Cs₄U(SCN)₈ (P4/n); ML-r2SCAN+rVV10; formation energy: -0.4 eV per atom
Nb3Al8InGa9 (I4/mmm), (001) surface; an ML model of the study of adsorption in HSE06 (starting from r2SCAN's structures); adsorption energy of H by HSE06: 0.1 eV
Mg₈Al₈In₁₆Ni₉Pt₄ (C2); ML-r2SCAN; plasma frequency: 3.9 eV
TaC(100) contact to single-layer ZrSe₂; ML-r2SCAN+rVV10; unrelaxed work of separation: 1.0 J/m²
C12H13LaO2 (P21); ML-r2SCAN+rVV10; hole mass: 7 m_e
a-Ge₀.₂₂Si₀.₂₂Te₀.₄₉S₀.₀₇; ML-r2SCAN+D3 (remark: a learned potential made the glass); formation energy: 0.0 eV/atom
a-W₀.₈₃Ba₀.₁₇O₂.₆₆; ML-r2SCAN+rVV10 (remark: a learned potential made the glass); formation energy: -2.4 eV/atom
YGa2LaO6 (C2/c); ML-r2SCAN; estimated band gap: 4.1 eV
amorphous Hf0.6Ba0.4O1.6 on GaAs; ML-r2SCAN with hybrid band edges (remark: a learned potential made the glass; this method failed a lab check); electron barrier: 2.0 eV
RbNiSbF₆ (P3); ML-HSE06; estimated band gap: 5.5 eV
amorphous SiO2/HfO2 with an oxide layer of 50% Li and 50% Sn; ML-r2SCAN (remark: a learned potential made the glass; this method failed a lab check; the HfO2 is largely crystalline); threshold shift: -0.47 V
TaMn4Pt15 (P4/mmm), (001) surface; ML-r2SCAN; surface energy: 2.1 J/m²
NbCu₄As₄P₇Se₂₄ (P6₃); ML-HSE06+D3; estimated band gap: 1.6 eV
ScCuH3 (P4/mbm); ML-r2SCAN; shear modulus: 58 GPa
In₂Ti₂O₇ (C2/m), Mg at the In position; ML-r2SCAN with HSE06 band edges (remark: further charges may be stable); transition level above valence band (0/-1): 1.1 eV
LiCl(100) [Fm3̄m]/Ba₃SiO₅(112) [I4/mcm] heterostructure, coincidence cell 2; ML-r2SCAN+rVV10 with HSE06 band edges; valence offset (film less substrate): -3.1 eV
(RaO)₃(AsO₄)₂·2H₂O (P1̄); ML-HSE06; estimated band gap: 5.6 eV
Li₃ZrF₇ (Cm); ML-HSE06; electronic permittivity: 2.0
Zr4TiC5 (P-3m1); ML-r2SCAN; formation energy: -0.9 eV per atom
Ca₃Co₃Mo₂IrO₁₈ (P1), absolute temperature 300 K; ML-r2SCAN; isotopically pure lattice thermal conductivity: 2.1 W/(m K)
ScVO₄ (P1̄), (011̄) slab; ML-RPBE; adsorption energy of CH3 by RPBE: 1.0 eV
ZrO₂(110) [P2₁/c]/BaSrTi₂O₆(110) [I4mm] [perovskite (100)] stack; ML-r2SCAN+rVV10 (remark: this method failed a lab check); work of separation: 2.0 J/m²
LiCeCuS₃ (P2₁/m), interstitial Cu diffusion, ion charge: 1, path: the easiest; ML-HSE06 on a learned potential's paths; migration barrier: 0.2 eV
Nb(110)/TaN(001) (rock salt type); ML-r2SCAN+rVV10 (remark: this method failed a lab check); work of separation: 3.5 J/m²
amorphous Ga94La6 oxide; ML-r2SCAN (remark: a learned potential made the glass); static dielectric constant: 12
AlZrF₇ (P2₁2₁2₁), (001) slab; ML-r2SCAN; ionization potential: 10.3 eV
interface of Al₀.₃₇₅In₀.₆₂₅As with MgSe₀.₁₂₅S₀.₈₇₅, strained to GaAs (001); ML-HSE06 + spin-orbit coupling (remark: this method failed a lab check); hole barrier from the first layer into the second: 2.4 eV
Zr2Mn10Nb6Zn3B2 (Pc); ML-r2SCAN; estimated band gap: 0.0 eV
amorphous Hf68Al17Sr15 oxide; ML-r2SCAN (remark: a learned potential made the glass); static dielectric constant: 16
Na0.5Ag0.5NbO3/La0.5Bi0.5ScO3 on SrTiO3(001); an ML model of a dielectric-dependent hybrid + spin-orbit coupling (remark: this method failed a lab check); hole barrier from the first layer into the second: -0.2 eV
Ni₉MnO₁₀ (C2/m); ML-r2SCAN+U; hole mass: 3.1 m_e
MgAu2O4 (P21/c), (102) surface, from the bulk band edges; ML-HSE06; ionization potential: 7.7 eV